A fitted model's guesses (not first-principles results).

We ran ML-r2SCAN on the Co$_{2}$Si/Si(100) metal-semiconductor junction, with segregated Mg and found that its γ$_{int}$ is 0.62 J/m2.